Machine-learning estimates for possibly hypothetical materials (not calculations).

Task: estimate the ML-r²SCAN result for IrPt2Cu10 (Fmmm).
Answer: ħω_p 4.94 eV

Task: estimate the ML-r2SCAN, from the Fermi surface result for HgMg₂N (Cmcm, orthorhombic).
Answer: mean plasma frequency 4.64 eV

Task: estimate the ML-r²SCAN result for Ag₆Ga₃Mg₂ (P1̄, triclinic).
Answer: ħω_p 5.56 eV

Task: estimate the ML-r²SCAN result for Au₅SrTi₃ (P2₁/m, monoclinic).
Answer: ħω_p 2.08 eV

Task: estimate the ML-r²SCAN result for Cu₇N (Fm3̄m, cubic).
Answer: ħω_p 4.19 eV

Task: estimate the ML-r²SCAN result for Al₃As₃GeP₅ (C2/m, monoclinic).
Answer: ħω_p 1.88 eV

Task: estimate the ML-r²SCAN result for Au₆Ca₆Cu₃Ga₄Pd₃Y₈ (P3m1, trigonal).
Answer: ħω_p 2.47 eV

Q: What does ML-r²SCAN give for Ca₃NiSi₃ (C2/m, monoclinic)?
A: The ħω_p is 2.86 eV.

Q: What does ML-r²SCAN give for Ir₅Rh₁₅Sc₃Y (Amm2, orthorhombic)?
A: The ħω_p is 3.83 eV.

Task: estimate the ML-r²SCAN result for Ir₄LaLi₃O₁₂ (Im3̄, cubic).
Answer: Drude plasma frequency calculated with r2SCAN 1.84 eV

Task: estimate the ML-r2SCAN+U result for CuIrLa₂O₆ (P1̄, triclinic).
Answer: ħω_p 0.48 eV

Task: estimate the ML-r²SCAN result for Ba₂GeIn₃ (Pmm2, orthorhombic).
Answer: ħω_p 2.58 eV

Task: estimate the ML-r2SCAN, from the Fermi surface result for Fe₄SnTa₂Zn (P4/mmm, tetragonal).
Answer: mean plasma frequency 2.43 eV

Task: estimate the ML-r²SCAN result for VRuPd2 (P4/mmm).
Answer: ħω_p 4.91 eV

Q: What does ML-r²SCAN give for AlNi₆Ti₅ (Immm, orthorhombic)?
A: The ħω_p is 2.83 eV.

Q: What does ML-r²SCAN give for C₂MoSc₂ (P4₂/mnm, tetragonal)?
A: The ħω_p is 2.44 eV.

Task: estimate the ML-r²SCAN result for AuP₂Ta (P3m1, trigonal).
Answer: ħω_p 2.88 eV

Task: estimate the ML-r²SCAN result for Hf₆IrMg₅ (Cmmm, orthorhombic).
Answer: ħω_p 2.40 eV

Task: estimate the ML-r²SCAN result for AlNi2CuBe2 (Cmmm).
Answer: Drude plasma frequency calculated with r2SCAN 6.22 eV

Q: What does ML-r²SCAN give for Cu₆HfSc (Pmm2, orthorhombic)?
A: The ħω_p is 4.26 eV.

Q: What does ML-r²SCAN give for Ti4Si3As5 (P42/n)?
A: The ħω_p is 3.02 eV.

Q: What does ML-r²SCAN give for Al₅Co₄NiZn₂ (I4/mmm, tetragonal)?
A: The ħω_p is 4.06 eV.

Task: estimate the ML-r²SCAN result for Sn3Ge2B4RuSe (P4/mmm).
Answer: ħω_p 3.98 eV

Q: What does ML-r²SCAN give for Bi₃Pd₂Sb₃Zr₁₀ (Pc, monoclinic)?
A: The ħω_p is 2.12 eV.